Crystal & Theory & Remark & Formation energy E_f [eV/atom] \\
\hline
amorphous (Ta2O5)0.508(P2O5)0.158(ZrO2)0.25(SiO2)0.083 & ML-r²SCAN+rVV10 & a learned potential made the glass & -2.99 \\
amorphous Zr0.87Hf0.09Al0.04O0.99N0.66 & ML-r²SCAN+rVV10 & a learned potential made the glass & -2.81 \\
amorphous (HfO2)0.651(La2O3)0.163(MgO)0.186 & ML-r²SCAN+rVV10 & a learned potential made the glass & -3.65 \\
amorphous (Ta2O5)0.77(Nb2O5)0.14(La2O3)0.09 & ML-r²SCAN+rVV10 & a learned potential made the glass & -3.08 \\
amorphous Si45Al31Cu24 oxide & ML-r²SCAN+rVV10 & a learned potential made the glass & -2.73 \\
amorphous Ge12Si75Se13 & ML-r²SCAN+rVV10 & a learned potential made the glass & 0.09 \\
amorphous Fe59Cu12B29 & ML-r2SCAN & a learned potential made the glass & 0.04 \\
amorphous Te0.71In0.29O0.397N0.972 & ML-r²SCAN+rVV10 & a learned potential made the glass & -0.45 \\
amorphous Ta45Zn28Mo27 & ML-r2SCAN & a learned potential made the glass & 0.16 \\
amorphous Si0.86Ba0.14O0.892N0.646 & ML-r²SCAN+rVV10 & a learned potential made the glass & -2.17 \\
amorphous La7P56N17H20 (mass density 2.294 g cm⁻³) & ML-r²SCAN+rVV10 & a learned potential made the glass & -0.33 \\
amorphous Si88Sr12 oxynitride with 39% N & ML-r²SCAN+rVV10 & a learned potential made the glass & -2.20 \\
amorphous (ZnO)0.815(Ga2O3)0.087(SnO2)0.098 & ML-r²SCAN+rVV10 & a learned potential made the glass & -1.66 \\
amorphous (SnO2)0.601(Ga2O3)0.21(In2O3)0.189 & ML-r²SCAN+rVV10 & a learned potential made the glass & -1.83 \\
amorphous Zn67Ag25S8 oxide & ML-r²SCAN+rVV10 & a learned potential made the glass & -1.40 \\
amorphous (Y2O3)0.667(SiO2)0.333 & ML-r²SCAN+rVV10 & a learned potential made the glass & -3.69 \\
amorphous B48Co27P25 & ML-r2SCAN & a learned potential made the glass & -0.03 \\
amorphous (ZrO2)0.93(TiO2)0.07 & ML-r²SCAN+rVV10 & a learned potential made the glass & -3.65 \\
amorphous Si77Mg19B4 oxynitride with 14% N & ML-r²SCAN+rVV10 & a learned potential made the glass & -2.64 \\
amorphous (GeO2)0.446(Nb2O5)0.205(SiO2)0.349 & ML-r²SCAN+rVV10 & a learned potential made the glass & -2.46 \\
amorphous Sc29Te15Se56 & ML-r²SCAN+rVV10 & a learned potential made the glass & -1.06 \\
amorphous Sn22Te14S64 & ML-r²SCAN+rVV10 & a learned potential made the glass & -0.15 \\
amorphous Al81P19 oxide & ML-r²SCAN+rVV10 & a learned potential made the glass & -3.04 \\
amorphous As40Ge9Se51 & ML-r²SCAN+rVV10 & a learned potential made the glass & -0.06 \\